Approximate values from a learned model for possibly hypothetical materials:

ML-r2SCAN meta-GGA run on Ba7HoAl16O32 [P1], (010) surface finished: surface formation energy = 1.09 J/m²
ML-r2SCAN meta-GGA run on a-Si₀.₅₂Ti₀.₃₄Nb₀.₁₄O₂.₀₇ (remark: a learned potential made the glass) finished: ε_s = 9.0
ML-r2SCAN meta-GGA run on (0001)-oriented trigonal BaGeV₂O₈ surface [P3̄m1], from the bulk band edges finished: VBM depth below vacuum = 5.47 eV
ML-r²SCAN+rVV10 run on rhombohedral Cs₂K₂HgSb₂ [R3̄m] finished: average electron effective mass = 0.31 m_e
ML-r2SCAN meta-GGA run on (101)-oriented tetragonal Pu₃V₄Hg₇S₉O₁₄ surface [I4̄2d] finished: surface formation energy = 0.42 J/m²
ML-r²SCAN+rVV10 run on Ti₂CCl₂/1L WSi₂N₄ junction finished: unrelaxed interfacial cleavage energy = 0.29 J/m²
ML-r2SCAN meta-GGA run on Ca2CuAg [P21/m] finished: shear elastic modulus = 17.6 GPa
ML-r2SCAN meta-GGA run on orthorhombic La₆ScZn₅ [Immm] finished: B_0 = 45.0 GPa
an ML model of a dielectric-dependent hybrid with spin–orbit coupling run on PbHf₀.₅Ge₀.₅O₃/KTa₀.₅Nb₀.₅O₃ heterojunction grown on Ba₀.₅Pb₀.₅TiO₃(001) (remark: this method failed a lab check) finished: conduction-band offset (KTa₀.₅Nb₀.₅O₃ minus PbHf₀.₅Ge₀.₅O₃) = -0.73 eV
ML-r²SCAN+rVV10 run on monoclinic CH₇CuN₉ [C2/c], neutral N monovacancy, N-rich finished: formation energy E_f = -0.13 eV
an ML model of a learned potential run on a-Si₀.₇₆Sr₀.₂Mg₀.₀₄O₁.₇₆ finished: ρ_mass = 2.73 g/cm³
ML-r²SCAN+rVV10 run on amorphous Ta60S40 oxide (remark: a learned potential made the glass) finished: Young's modulus (Y) = 68 GPa
ML-HSE06 with spin–orbit coupling run on AlAs₀.₅₆₂₅P₀.₄₃₇₅/Ge heterojunction grown on GaAs(001) (remark: this method failed a lab check) finished: conduction-band offset (Ge minus AlAs₀.₅₆₂₅P₀.₄₃₇₅) = 0.21 eV
ML-r2SCAN meta-GGA run on Ca3Co7B2 [R-3m] finished: shear elastic modulus = 50 GPa
ML-r2SCAN meta-GGA run on cubic manganese metal (Mn) [I4̄3m], dilute-limit Cu incorporation finished: dissolution energy from the elemental solute = -0.11 eV
ML-r2SCAN meta-GGA run on cubic Y₃PdSe₃ [Pm3̄m] finished: shear elastic modulus = 35.9 GPa
ML-r2SCAN meta-GGA run on amorphous SiO₂–HfO₂ dielectric stack whose P–Tm–O interlayer contains 10.9×10¹⁴ cations per square centimetre (50% P and 50% Tm) (remark: a learned potential made the glass; this method failed a lab check; the HfO2 is largely crystalline) finished: change in threshold voltage = -0.274 V
ML-DD-RSH-CAM with spin-orbit coupling run on trigonal PbTaO₂N [P3₁] finished: predicted band-gap energy = 2.90 eV
ML-r2SCAN meta-GGA run on trigonal PbSnTeO₆ [P3̄1c] finished: direction-averaged phonon thermal conductivity of the isotopically pure crystal at room temperature from the Boltzmann transport equation with r2SCAN = 3.9 W/(m K)
ML-HSE06 hybrid DFT run on Pb2TiO3(TeO3) [R3] (remark: without LO-TO splitting) finished: top zone-centre optical mode = 784 cm⁻¹
ML-r2SCAN meta-GGA run on TiRu/Ge(110) Schottky junction finished: interfacial energy = 1.03 J/m²
ML-r²SCAN+rVV10 run on amorphous Ta60La30Hf10 oxide (remark: a learned potential made the glass) finished: mass density ρ_m = 7.58 g/cm³
ML-r²SCAN+rVV10 with HSE06 band edges run on Pb(111) bonded to In₂O₃(011̄2) (corundum type) finished: Φ_Bn = -0.23 eV
ML-HSE06 hybrid DFT run on cubic Ni₄TiSiO₈ [F4̄3m] finished: optical permittivity ε_opt = 4.21
ML-r2SCAN meta-GGA run on a-H-C-B-N (30 at.% C, 20 at.% B and 10 at.% N, balance H, 2.721 g/cm3) (remark: a learned potential made the glass) finished: ε_s = 7.9
ML-r²SCAN+rVV10 run on Rh(001) bonded to In₂O₃(112̄0) (corundum type) (remark: this method failed a lab check) finished: interfacial work of separation = 2.14 J/m²
ML-r²SCAN+rVV10 with HSE06 band edges run on Fm-3m Au(100) on R3m BaTiO3(11-20) (remark: this method failed a lab check) finished: Φ_Bn = 0.74 eV
ML-r²SCAN+rVV10 run on trigonal magnesium orthosilicate (Mg₂SiO₄) [P3̄m1], (101̄0) surface plane finished: VBM depth below vacuum = 4.89 eV
ML-r2SCAN meta-GGA run on CaIr4Ga [P6/mmm] finished: E_f = -0.35 eV/atom
ML-r²SCAN, without spin-orbit coupling, over all directions run on monoclinic Mg₃Sb₄P₈H₄O₃₁ [Pm] finished: average electron effective mass = 1.71 m_e
ML-HSE06 hybrid DFT run on tetragonal ordered GaAs₀.₅P₀.₅ [P4̄m2], Sn incorporated on the Ga sublattice (remark: further charges may be stable) finished: ε(+/0) − E_v = 1.83 eV
ML-r²SCAN+rVV10 run on amorphous La67Hf33 oxide (remark: a learned potential made the glass) finished: mass density ρ_m = 7.20 g/cm³